Surrogate-model predictions

Q: What does ML-estimated r2SCAN+rVV10 give for a film of FeRh(111) (Pm-3m) on La(111) (Fm-3m)?
A: The interface separation energy is 3.2 J/m2.